Approximate values: calculated results with some random noise added.

The approximate r²SCAN+rVV10 with HSE06 band edges Schottky barrier height for electrons for a Pa (110) contact on LiO (0001) (remark: this method failed a lab check: a barrier's change between two metals on one substrate) is about 3.8 eV.
Approximate r²SCAN with HSE06 band edges predicts the Schottky barrier height for electrons for ZrRuSi on top of SiGe (110) (remark: this method failed its lab check) to be 0.50 eV.
We report the approximate r²SCAN with HSE06 band edges Schottky barrier height for electrons for MoSi2 on top of Ge (111) as 0.55 eV.
For CoSn2 on top of β-Ga2O3 (-201) (remark: this method failed its lab check), the Schottky barrier height for electrons expected from approximate r²SCAN with HSE06 band edges is about 0.48 eV.
Estimated Schottky barrier height for electrons for monolayer ZrS2 on Al(111) (remark: this method failed a lab check: a barrier's change between two contacts, against spectra) (approximate r²SCAN+rVV10 with HSE06 band edges): about 0.1 eV.
Based on approximate r²SCAN with HSE06 band edges, the Schottky barrier height for electrons for ErBi on top of InGaP2 (001) (remark: this method failed its lab check; 4f levels left out) is estimated at about 0.32 eV.
Approximate r²SCAN+rVV10 with HSE06 band edges puts the Schottky barrier height for electrons for the HfTe2–antimonene monolayer interface (remark: this method failed a lab check: a barrier's change between two contacts, against spectra) at about 1.63 eV.
